{"formula": "CsRbH2Cl4", "sg": "I422", "xc": "ML-r2SCAN+rVV10", "hole effective mass along the c axis [m₀]": 7.0}
{"formula": "arsenic monoselenide", "sg": "Cmc21", "xc": "ML-r2SCAN+rVV10", "hole effective mass along the c axis [m₀]": 0.87}
{"formula": "CsZr2Tl2V5H2O19", "sg": "P-1", "xc": "ML-r2SCAN", "hole effective mass along the c axis [m₀]": 7.0}
{"formula": "Y2TiO5", "sg": "P21/m", "xc": "ML-r2SCAN", "hole effective mass along the c axis [m₀]": 2.63}